compound  method  barrier height ΦBn [eV]
Ir(111) in contact with Ga2O3(010) (β-gallia type)  ML-r2SCAN+rVV10 with HSE06 band edges  1.39
Pt3Sn(111) in contact with HfO2(001) (baddeleyite type)  ML-r2SCAN+rVV10 with HSE06 band edges  2.17
Pt(111) in contact with rhombohedral perovskite-type LaAlO3(10−10)  ML-r2SCAN+rVV10 with HSE06 band edges  2.81
Cu(001) in contact with ZrO2(210) (polar orthorhombic hafnia type)  ML-r2SCAN+rVV10 with HSE06 band edges  1.95
CuPd(110) in contact with Ca-terminated orthorhombic perovskite-type CaZrO3(010)  ML-r2SCAN+rVV10 with HSE06 band edges  2.54
Cd(0001) in contact with SiO2(101) (α-cristobalite type)  ML-r2SCAN+rVV10 with HSE06 band edges  3.33
Ni(001) in contact with orthorhombic perovskite-type YAlO3(010)  ML-r2SCAN+rVV10 with HSE06 band edges  4.04
Na(110) in contact with rock salt-type NaCl(001)  ML-r2SCAN+rVV10 with HSE06 band edges  1.28
Re(0001) in contact with wolframite-type MgWO4(010)  ML-r2SCAN+rVV10 with HSE06 band edges  0.63
Au(111) in contact with scheelite-type CaWO4(112)  ML-r2SCAN+rVV10 with HSE06 band edges  2.11
Zr(0001) in contact with scheelite-type SrMoO4(112)  ML-r2SCAN+rVV10 with HSE06 band edges  0.68
Ni(111) in contact with rhombohedral oxyfluoride-type YOF(0001)  ML-r2SCAN+rVV10 with HSE06 band edges  3.14